According to ML-r²SCAN, PtPd3Hf4 (space group Pm) has a plasma frequency of 3.00 eV.